Ti2O(PO4)2 in P-1
functional: ML-r2SCAN meta-GGA
below-gap reflectance: 0.081